These calculated values have been blurred a little, so none is exact

approximate HSE06 predicts that a single C vacancy paired with substitutional O on the C site at nearest-neighbour distance in 4H-SiC (P63mc) has a transition level above valence band (0/-1) of 3.5 eV.
approximate HSE06 predicts that a missing Hf atom beside a S atom occupying an O site in monoclinic HfO2 (P21/c) (remark: S_O–v_Hf(0) can rearrange into a lower defect; S_O–v_Hf can rearrange into a lower defect) has a transition level above valence band (0/-2) of 3.51 eV.